Estimates from a network trained on simulations for known or invented materials:

HfSi₂P₄ (R3m, rhombohedral), migration of the hafnium interstitial, ion charge: 3, path: the easiest; ML-HSE06 on a learned potential's paths; migration barrier: 1.36 eV
Hg₂ReO₅ (P-1, triclinic), vacancy-mediated mercury self-diffusion, ion charge: 2, path: the easiest; ML-r2SCAN on a learned potential's paths; migration barrier: 0.79 eV